Estimated by a model fitted to DFT

We ran ML-estimated r²SCAN on Nᵢ diffusion in MgO (space group Fm-3m) (rock-salt, q=-3) and found that its migration barrier is 2 eV.